Estimates, from a fitted model

# ML-estimated static dielectric constant; ML-estimated thermal conductivity κ [W/(m K)]; ML-estimated isotropic shear modulus [gigapascals]; ML-estimated E_g [electron volts]
tungsten tin selenide W$_{0.85}$Sn$_{0.15}$Se$_{2}$ | 14.1 6.5 29.5 1.23
Ba1.85Sr0.15HoNbCe0.018O6.04 | 39.7 2.60 81 3.79
HoGaO3 | 14.1 6.7 89 5.09
BiCr0.94Rh0.06O3 | 56 2.08 73 1.49
DyZr$_{0.9}$Ti$_{0.1}$TaO$_{6}$ (Pnma) | 29.2 2.14 85 4.07
Cs$_{3}$BrO | 9.6 0.51 7.2 2.54
HoAuO3 | 11.7 4.32 61 2.48
barium magnesium phosphide Ba$_{2}$MgP$_{2}$ | 18.9 1.22 21.7 1.37
Fe2Se3 | 16.2 3.04 18.4 0.76
SrTi(GeO$_{3}$)$_{3}$ | 12.6 1.99 45.8 3.88
zinc cadmium tungsten oxide Zn$_{0.5}$Cd$_{0.5}$WO$_{4}$ | 15.0 2.52 45.5 3.81
indium gallium copper oxide InGaCu$_{2}$O$_{5}$ | 10.5 6.0 56 2.44
sodium lithium molybdenum oxide NaLiMoO$_{4}$ | 6.1 2.43 27.3 4.44
cesium neodymium niobium selenide CsNdNb$_{2}$Se$_{7}$ | 26.7 0.493 16.0 0.99
cesium magnesium nitride CsMgN | 14.2 2.97 19.2 1.61
lead tantalum cobalt oxide Pb$_{3}$Ta$_{2}$CoO$_{9}$ | 60 1.54 59 2.55
AsP4N3O8 | 5.4 3.52 23.4 5.55
Ba(OH)Br (barium hydroxybromide) | 8.9 1.64 12.7 5.83
gallium manganese oxide GaMnO$_{3}$ | 14.1 6.5 80 1.83
I$_{2}$O$_{7}$ | 7.6 5.6 23.7 3.11
O$_{9}$Sn$_{3}$SrZr | 17.4 2.61 76 4.33
zinc tungsten oxide Zn$_{2}$W$_{3}$O$_{8}$ | 13.1 4.80 75 1.81
FeO$_{15}$Pb$_{3}$Rb$_{12}$Sm | 10.5 0.99 16.7 1.70
strontium magnesium chromium oxide SrMgCr$_{2}$O$_{8}$ | 7.7 3.32 30.9 2.41
Cu$_{2}$CoGe$_{2}$O$_{7}$ | 9.7 4.48 49.1 2.69
samarium zinc oxide Sm$_{2}$ZnO$_{4}$ | 15.4 3.46 55 4.31
iron gallium oxide Fe$_{1.88}$Ga$_{0.12}$O$_{3}$ | 21.1 8.4 74 2.24
CrTi$_{0.94}$Zr$_{0.06}$NbO$_{6}$ | 31.8 3.07 103 2.13
LiAsSO$_{4}$ | 6.9 1.88 14.8 4.86
Ni$_{2}$MgGe$_{2}$O$_{7}$ | 8.9 5.7 84 3.89
Ca4Nd3O10Sm (Cm) | 21.4 1.38 60 5.04
zinc manganese oxide Zn$_{0.1}$Mn$_{2.9}$O$_{4}$ (Fd$\bar{3}$m) | 12.3 4.56 51 2.21